{"compound": "Rh4MoIr3", "space_group": "Pmmm", "method": "ML-r2SCAN", "spin polarisation of the current [%]": -4}